Estimates, from a fitted model

Columns: ML-estimated band gap [eV]; ML-estimated average atomic volume [Å³ per atom]
Sm2TlAg3S5 is 1.90 23
BiSe7O12 is 3.51 15.6
Al0.67Se1.7S0.3 is 1.96 25
Dy2MnZnO6 is 2.24 11.1
CuIn0.78Al0.22S2 is 1.72 21
SmTe3P3Os3 is 0.50 19.7
TePIr is 0.94 18.3
AgBiSe2O8 is 2.92 13.9
Al0.92Mn0.08N is 5.01 10.7
Rb2Nb2Fe2W2O15 is 2.30 15.7
Ca2Cu(BO3)2 is 2.97 11.4
K3Y0.9In0.1B2O6 is 5.07 14.6
Tl2Si2HgS6 is 2.39 25
CaTaNS2 is 1.44 17.8
O4PbSc2 is 3.58 13.4
AgLaMgP2 (P3m1, no. 156) is 1.05 22
RbCsO (P4/nmm, no. 129) is 2.06 29
Ba2TaGaO6 is 4.32 13.2
P0.02As1.98Cu is 0.98 18.5
TbMn2Sb2 is 0.33 25
CsPrTe2 is 2.29 41
NiGeO3 is 3.77 9.8
Ca0.03Ba0.97Cl2H4O2 (P2_1/c, no. 14) is 7.07 14.5
Sr2TiTe2S2 (I4/mmm, no. 139) is 0.46 27
Ge6Sb4Te3 is 0.46 27
Bi1.35Sb0.65Te3 is 0.15 33
Rb0.92Cs0.08HoSiS4 is 3.57 26
BaKP is 1.31 34
Sm4(SnS4)3 is 1.53 21
RbFe3O8 is 0.84 13.8
BeCdS2 is 3.60 18.8
NdLuCrO6 is 2.39 13.4